Machine-learning estimates, not calculations

Task: estimate the surrogate HSE06 result for Sc substituting for C paired with one B atom in place of a host Si atom at nearest-neighbour distance in 4H-SiC.
Answer: energy gain upon B_Si(-1) + Sc_C(-1) → B_Si–Sc_C(-2) 0.5 eV

Task: estimate the estimated HSE06 result for a vacancy of Sn next to interstitial Cl in litharge-type SnO (remark: shallow levels aren't counted).
Answer: ε(0/-1) above the valence band maximum 0.09 eV

Task: estimate the surrogate HSE06 result for a nearest-neighbor pair of a vacant S site and Hf in place of one W atom in 2H-WS2 (P63/mmc).
Answer: pair binding energy at total charge -2 0.3 eV

Task: estimate the ML-HSE06 result for the 1NN complex of an interstitial C atom with Zr on the Al sublattice in α-Al2O3.
Answer: charge-conserving binding energy for Zr_Al(+1) + C_i(+1) → Zr_Al–C_i(+2) 0 eV

Task: estimate the ML-estimated r2SCAN result for Re_N bound to a nearest-neighbour N vacancy in rock-salt TiN.
Answer: diffusion barrier 3.86 eV

Task: estimate the ML-estimated HSE06 result for a nearest-neighbor pair of a Be atom at an interstitial site and substitutional N on the O sublattice in sinoite (Si2N2O).
Answer: stabilization energy of the pair in N_O(-1) + Be_i(0) → N_O–Be_i(-1) 0.56 eV

Q: What does estimated r2SCAN give for Pd(Si) diffusing via V(Si) in CoSi2 (Fm-3m) (fluorite-type)?
A: The activation energy for migration is 1.9 eV.

Task: estimate the ML-predicted HSE06 result for substitutional F on the O site in the first coordination shell of an extra Li atom between lattice sites in α-quartz GeO2 (P3121) (remark: shallow levels aren't counted).
Answer: position of the +2/0 level above the VBM 3.18 eV

Q: What does estimated r2SCAN give for the -1 state of B atom at an interstitial site in LaAlO3 (R-3c) (rhombohedral)?
A: The kinetic barrier to long-range diffusion is 1.64 eV.

Q: What does surrogate HSE06 give for the nearest-neighbour configuration of the N_i defect and In on the Ge sublattice in germanium (remark: shallow levels aren't counted)?
A: The 0/-1 ionization level above the VBM is 0.66 eV.

Q: What does ML-estimated HSE06 give for the Sc_In-Sn_In pair in In0.5Ga0.5As, with In and Ga in alternate (001) planes (the real alloy is mostly random)?
A: The binding energy (positive if they attract) (between neutral defects) is -0.03 eV.

Q: What does ML-HSE06 give for the W_Hf-Cu_i pair in baddeleyite-type HfO2 (remark: shallow levels aren't counted)?
A: The -2/-3 charge-state transition energy above the VBM is 5.36 eV.